- Ca2SbSe in C2/m: ML-r2SCAN meta-GGA bulk modulus K 43 GPa
- β-Ga1.5In0.5O3/β-Al0.25In0.25Ga1.5O3 heterojunction, coherently strained to (010)-oriented β-Ga2O3: an ML model of a dielectric-dependent hybrid with spin–orbit coupling (remark: this method failed a lab check) conduction band discontinuity ΔE_c (positive if higher in β-Al0.25In0.25Ga1.5O3) 0.5 eV
- Nb4Sr3TlO12 in P3m1: ML-r2SCAN meta-GGA formation energy from the elements -2.9 eV per atom
- monolayer α-In2Se3 (octahedral In down) supported on Sb(01-12): ML-r2SCAN+rVV10 work per unit area to rigidly separate the interface 0.4 J/m2
- monolayer ZrSe3 supported on TaN(100): ML-r2SCAN+rVV10 work per unit area to rigidly separate the interface 3.0 J/m2
- O0.79Si0.21 glass: ML-r2SCAN+D3 (remark: a learned potential made the glass) formation energy per atom (ΔE_f) -2.8 eV per atom
- (013)-oriented Al15Ni7Ti8 surface in Imm2: ML-r2SCAN meta-GGA γ_surf 2.1 J/m2
- LaMgO4 in P21/c: ML-HSE06 hybrid DFT electronic dielectric constant 3.5
- Rb2TlF3 in C2/m, F vacancy: ML-r2SCAN with HSE06 band edges (remark: further charges may be stable) (0/-1) charge transition level above the VBM 4.3 eV
- MgMnH6F12 in P-1: ML-r2SCAN+U (remark: without LO-TO splitting) highest-frequency Γ mode without LO–TO splitting 3382 cm⁻¹
- ReRu/a-HfO2 gate stack: ML-r2SCAN meta-GGA (remark: a learned potential made the glass; this method failed a lab check) effective work function 4.3 eV
- Os(0001)/CaCO3(10−14) interface: ML-r2SCAN+rVV10 (remark: this method failed a lab check) work of interfacial separation per unit area 0.8 J/m2
- Ti2AlN(0001) [P6_3/mmc] grown on ZrN(100) [Fm-3m]: ML-r2SCAN+rVV10 (remark: this method failed a lab check) interface separation energy 3.0 J/m2
- SrRh2PdB in P4/mmm: ML-r2SCAN meta-GGA formation energy from the elements -0.4 eV per atom
- In7GeIrS8 in F-43m: ML-r2SCAN meta-GGA (remark: without LO-TO splitting) highest-frequency Γ mode without LO–TO splitting 354 cm⁻¹
- ZrAs2O7 (zirconium pyroarsenate) in Fddd, neutral O monovacancy (V_O), O-rich: ML-r2SCAN+rVV10 E_f 2.2 eV
- Sc3In2B4 in P-3m1, (10-11) surface: ML-r2SCAN meta-GGA electron work function 3.6 eV
- CuYO3 in Pbcm, neutral Y monovacancy (V_Y), Y-rich: ML-r2SCAN meta-GGA E_f 14.1 eV
- Li5PSe5 in C2/m: ML-r2SCAN meta-GGA effective hole mass 0.8 m₀
- CaMnAl5Ge6Rh2 in P4/mmm: ML-PBEsol with spin–orbit coupling resistivity ρ at 300 K 54 μΩ cm
- BaGeO3 (barium germanate) in Cmcm, (001) facet: ML-r2SCAN meta-GGA IP 5.3 eV
- Cd(0001)/Li2SiO3(100) interface: ML-r2SCAN+rVV10 with HSE06 band edges Schottky barrier height for electrons 3.3 eV
- amorphous Si57La20Ta19Mg4 oxynitride with 13% N: ML-r2SCAN meta-GGA (remark: a learned potential made the glass) formation energy per atom (ΔE_f) -2.8 eV per atom
- (100)-oriented SnCu2O4 surface in Fd-3m: ML-r2SCAN+rVV10 IP 5.9 eV
- AgScU2O4Br8 in P-1: ML-r2SCAN+rVV10 bulk modulus K 20 GPa
- Zn0.42In0.31Sn0.14W0.13O1.55 glass: ML-r2SCAN with HSE06's shift (remark: a learned potential made the glass; this method failed a lab check) estimated Tauc gap energy E_T 3.0 eV
- In0.1875Al0.8125N/In0.125Ga0.875N on GaN(10−10): ML-HSE06 with spin–orbit coupling (remark: this method failed a lab check) conduction band discontinuity ΔE_c (positive if higher in In0.125Ga0.875N) -0.6 eV
- monolayer PtTe2 supported on VS2: ML-r2SCAN+rVV10 with HSE06 band edges (remark: this method failed a lab check) Schottky barrier height for electrons 0.9 eV
- Ga/a-HfO2 gate stack, with 7 O/nm² at the interface: ML-r2SCAN meta-GGA (remark: a learned potential made the glass; this method failed a lab check) effective work function 4.4 eV
- NiV/a-ZrO2 gate stack: ML-r2SCAN meta-GGA (remark: a learned potential made the glass) unrelaxed W_ad 3.0 J/m2
- WTaRbO6 in C2/c: ML-HSE06 hybrid DFT estimated electronic band gap 4.9 eV
- V3Sb on SiGe(110): ML-r2SCAN with HSE06 band edges (remark: this method failed a lab check) Schottky barrier height for electrons 0.6 eV